crystal	space group	functional	result
Hf4Y4N9	Immm	ML-r2SCAN	estimated energy band gap 0.00 eV
AlGa3In4Ba2 (100) surface	P-4m2	ML-r2SCAN	surface energy per unit area 0.64 J m-2